# Neural-network predictions for real and hypothetical materials (not simulated directly)

PtMgF6 (space group Cmcm)
functional: ML-r2SCAN and HSE06
electronic permittivity: 2.44

amorphous Mg48Al42Si10 oxide
functional: ML-r2SCAN meta-GGA
remark: a learned potential made the glass
estimated gap with tail states: 3.80 eV

AlHgCaNaS4 (space group Pc)
functional: ML-r2SCANh
static permittivity: 9.6

NbO5V (space group P42/mnm)
functional: ML-r2SCAN meta-GGA
bulk modulus: 92 GPa

K3CdF6 (space group P21/c)
functional: ML-r2SCAN meta-GGA
estimated band gap: 0.00 eV

Li2NH3Te (space group C2/m)
functional: ML-r2SCAN meta-GGA
bulk modulus: 15.5 GPa

film of Pt3Rh on Al2O3
functional: ML-r2SCAN meta-GGA
remark: a learned potential made the glass
unrelaxed work of separation: 1.23 J/m²

Si–Y–Mg–O glass (17.6 at.% Si, 15.3 at.% Y, 4.5 at.% Mg and 62.6 at.% O)
functional: an ML model of a learned potential
density: 3.71 g/cm³

3C-Ag, scandium dissolved at low concentration
functional: ML-r2SCAN meta-GGA
heat of solution from its element: -0.50 eV

Hf2ON2 (space group P1)
functional: ML-r2SCAN meta-GGA
estimated band gap: 2.42 eV

amorphous Ni52Pt26B22
functional: ML-r2SCAN meta-GGA
remark: a learned potential made the glass; the modulus is about 15% above a fully relaxed glass's
Young's modulus: 120 GPa

TiPtMgO6(0001) surface (space group P-31c)
functional: ML-r2SCAN meta-GGA
work function: 7.14 eV

GaAs (space group P63mc), Cr_Ga
functional: ML-HSE06 hybrid DFT
remark: further charges may be stable
transition level above valence band (0/-1): 0.62 eV

SnTiO4 (space group I41md), Al_Ti, growth conditions most conducive to defect formation
functional: ML-r2SCAN with HSE06 band edges
remark: further charges may be stable
formation energy with Fermi level in mid gap: 0.42 eV

AlPd3Ca2Si4(112) surface (space group P-4m2)
functional: ML-r2SCAN meta-GGA
surface energy: 1.10 J/m²

SnSr4TeC5 (space group P-62c)
functional: ML-HSE06 hybrid DFT
estimated band gap: 0.31 eV

La–Mg–Sr–O–N glass (33.9 at.% La, 5.5 at.% Mg, 3 at.% Sr, 54.2 at.% O and 3.5 at.% N)
functional: ML-r2SCAN with HSE06's shift
remark: a learned potential made the glass; this method failed a lab check
estimated Tauc gap: 3.49 eV

GaSrAsO5 (space group C2/c), F_O, growth conditions most conducive to defect formation
functional: ML-r2SCAN with HSE06 band edges
remark: further charges may be stable
formation energy with Fermi level in mid gap: 0.20 eV

PdErSb (space group F-43m)
functional: ML-r2SCAN meta-GGA
electronic permittivity: 16.0

MgBiRbCl6 (space group P-31c)
functional: ML-HSE06 hybrid DFT
estimated band gap: 5.19 eV

As2S3 (space group P21/c), V_As^{0}, As-rich growth conditions
functional: ML-r2SCAN+rVV10
defect formation energy: 1.77 eV

Si17.3Te16O66.7 glass
functional: ML-r2SCAN+rVV10
remark: a learned potential made the glass
density: 4.03 g/cm³

CuZn (110)/ZnGa2O4 (001)
functional: ML-r2SCAN+rVV10 with HSE06 band edges
electron barrier: 1.11 eV

amorphous Ta67Al22Ge11 oxide
functional: ML-r2SCAN+rVV10
remark: a learned potential made the glass
formation energy: -2.92 eV/atom